Surrogate-model predictions

[ML-estimated r2SCAN+rVV10] P-6m2 TaN(10-10) on Fm-3m ThP(100): work of separation = 1.7 J/m²
[ML-estimated r2SCAN+rVV10] Te2SO7(110) (Pmn21)/As2SO6(001) (P21212) interface: work of separation = 0.3 J/m²